| crystal | symmetry | case | functional | remark | result |
|---|---|---|---|---|---|
| NaCd2TlSe4 | I-42m | H_i, defect formation energy minimized over growth conditions | ML-r2SCAN+rVV10 with HSE06 band edges | further charges may be stable | formation energy (EF = Eg/2) 0.99 eV |
| Au2(SeO3)2(SeO4) | Cmc2_1 | Al_Se | an ML model of the study of a defect (r2SCAN+rVV10, against HSE06's band edges) | further charges may be stable | defect formation energy E_f (EF at midgap, most favorable chemical potentials) 2.38 eV |